Machine-learned estimates follow: all values approximate what the named method would give, and none is a calculation or measurement. Some random noise has been added.

[surrogate HSE] The binding energy (energy cost of separating the pair) for neutral defects for Mg_{Si}-Ta_{Si} in zinc-blende Si0.5Ge0.5 (atomically ordered alloy) is 1.7 eV.
If you need the work of adhesion (energy per area to part the interface into relaxed surfaces, leaving the impurity where the energy is lower) for an overlayer of Sn(100) on OsB2(210) with oxygen at an areal density of 2.5 nm^-2 at the buried interface (remark: not checked against measurements), surrogate r²SCAN gives 1.30 J/m^2.
For the defect in germanium made by adding interstitial platinum to a vacancy decorated with two N on adjacent substitutional sites, the surrogate HSE attachment energy (one extra neutral interstitial joining a neutral cluster, positive if bound) is about 2.6 eV.
Based on surrogate r²SCAN, the bulk-to-interface segregation energy for the Zr2Cu/Si(111) heterointerface hosting interstitial boron (remark: an idealized interface) is estimated at about -3.8 eV.
The surrogate r²SCAN functional places the interfacial dopant segregation energy for TaPt2 on Si(001) with an extra silver atom between lattice sites at the interface (remark: an idealized interface) at about -2.0 eV.
When TiN(001) covered first with a sheet density of 3.7e14 hydrogen atoms per cm² and then with Ir(001) (remark: not checked against measurements) is treated with surrogate r²SCAN, the relaxed work of adhesion is about 1.39 J/m^2.
Estimated association energy for neutral defects (> 0 is attractive) for Ni incorporated on the Sc sublattice adjacent to an interstitial Nb atom in cubic Sc2O3 (surrogate HSE): 5.01 eV.
According to surrogate HSE, the binding energy (positive if they attract) (between neutral defects) for a defect pair of substitutional Ta and substitutional Ni in diamond cubic elemental silicon equals about 2.4 eV.
Evaluating the pair stabilization energy (energy saved by combining two neutral defects into a neutral complex) for the nearest-neighbour configuration of an added tungsten atom on top of the layer and an added carbon atom on top of the layer in monolayer MoTe2 with surrogate HSE gives 0.3 eV.
